Estimates for ideal, clean interfaces

formula & theory & remark & work per unit area to separate the interface into two free surfaces [J/m²] \\
\hline
Pm-3n Mo$_{3}$Ge(100)/F-43m ZnS(100) interface & ML-estimated r²SCAN+rVV10 & this method failed a lab check: work of separation & 2.04 \\
Pm-3m TbZn(100) on Pm-3m FeNi3(111) & ML-estimated r²SCAN+rVV10 & - & 3.75 \\
Fm-3m Th(111) on P4/mbm Nb3Si2(110) & ML-estimated r²SCAN+rVV10 & - & 3.81 \\
Fm-3m Rb$_{2}$Se(111)/P6$_{3}$/mmc MgMoN$_{2}$(0001) interface & ML-estimated r²SCAN+rVV10 & - & 1.26 \\